Estimates, from a fitted model

For each compound: ML-estimated highest Raman-active frequency [cm-1]; ML-estimated volume per atom [Å³]; ML-estimated Debye temperature θ_D [K]
LuH1.96N0.0188O0.0012 = 1249, 10.64, 371
Br1 O1 Y1 = 528, 20.2, 261
Rb1 S1 Se2 = 393, 30.6, 154
CaV1.77P1.23O7 = 1149, 11.80, 533
Cd0.2Hg0.8O = 634, 15.78, 151
Cs3 H2 Na1 O13 V4 = 1616, 16.89, 245
Be0.08Cd2.92As2 = 321, 25.0, 184
Cl1 Na1 O6 Sr2 (No. 14) = 895, 13.20, 393
CsHCN2 = 3208, 17.59, 190
Li3 S4 V1 = 516, 21.0, 277
Cs1 F6 Mg1 Sb1 = 592, 16.91, 241
K1 O8 Sc1 Se2 = 955, 15.37, 309
H6 N2 O10 Zr1 (No. 4) = 3296, 10.13, 329
Si0.936Ge0.0289Al0.041O2H0.017 (No. 136) = 1030, 8.19, 1094
CuSnS2 = 338, 20.7, 255
O9 Si3 Sr1 Ti1 = 1103, 12.69, 598
Cl3 Rb2 = 221, 34.6, 144
H2 Mg1 O5 Se1 = 2611, 10.55, 440
Bi1 Br8 I1 (No. 76) = 243, 35.4, 107
SmTb0.15La0.85O3 = 605, 15.75, 391
CaIr0.16Rh0.84O3 = 668, 11.25, 461
F6 Na2 Pb1 = 528, 14.14, 247
In0.25Sn0.75 = 121, 26.8, 156
Ga0.1Fe1.9TiO4 = 714, 11.12, 485
Sc2Se3 = 284, 23.9, 297
Cl1 Cs3 Hg2 O6 Tl2 = 651, 22.7, 147
CrTe0.8Se0.2Br = 287, 25.6, 201
Hf1 O4 Se1 (No. 141) = 908, 13.91, 324
Ba1 Cu1 Ge1 = 212, 26.3, 213
Rb2CdBr4 = 174, 36.6, 129
Cd1 Cl1 Te2 = 212, 30.3, 153
LaBi4Ga3O12 = 734, 14.31, 310